Machine-learning estimates, not calculations

Ti_int, q = +1 in 4H-SiC was studied in ML-estimated HSE06, where its migration energy equals 3.08 eV.
Within surrogate HSE06, one Sb atom in place of a host Ga atom as a nearest neighbour of a single Mn interstitial in hexagonal GaN is found to have a charge-conserving binding energy for Sb_Ga(+2) + Mn_i(0) + e⁻ → Sb_Ga–Mn_i(+1) of 0.41 eV.